{"formula": "InSe (0001) (R3m)/BaMoO₄ (001) (I4₁/a) interface", "xc": "ML-r2SCAN+rVV10 with HSE06 band edges", "valence band discontinuity ΔEv (positive if higher in InSe) [eV]": 2.32}
{"formula": "MgAl₂Se₄ (0001) (R-3m)/Ca₄Sb₂O (001) (I4/mmm) interface", "xc": "ML-r2SCAN+rVV10 with HSE06 band edges", "valence band discontinuity ΔEv (positive if higher in MgAl₂Se₄) [eV]": -1.60}
{"formula": "Sr₂In₂O₅ (100) (Ima2)/ZrOS (100) (P2₁3) interface", "xc": "ML-r2SCAN+rVV10 with HSE06 band edges", "valence band discontinuity ΔEv (positive if higher in Sr₂In₂O₅) [eV]": 0.54}
{"formula": "MgB₉N (0001) (R-3m)/Cu₂CdGeTe₄ (001) (I-42m) interface", "xc": "ML-r2SCAN+rVV10 with HSE06 band edges", "valence band discontinuity ΔEv (positive if higher in MgB₉N) [eV]": -0.56}
{"formula": "Cc Cu2GeS3(010) on Fm-3m Mg2Ge(111)", "xc": "ML-r2SCAN+rVV10 with HSE06 band edges", "valence band discontinuity ΔEv (positive if higher in Cu₂GeS₃) [eV]": -0.59}
{"formula": "Fm-3m LiCl(100) on I41/a BaMoO4(101), fit 2", "xc": "ML-r2SCAN+rVV10 with HSE06 band edges", "valence band discontinuity ΔEv (positive if higher in LiCl) [eV]": 0.32}
{"formula": "LaGaO₃ (001) (Pnma)/YPO₄ (100) (I4₁/amd) interface", "xc": "ML-r2SCAN+rVV10 with HSE06 band edges", "valence band discontinuity ΔEv (positive if higher in LaGaO₃) [eV]": 0.74}
{"formula": "GeTe (11-20) (R3m)/AgGaS₂ (101) (I-42d) interface", "xc": "ML-r2SCAN+rVV10 with HSE06 band edges", "valence band discontinuity ΔEv (positive if higher in GeTe) [eV]": 1.24}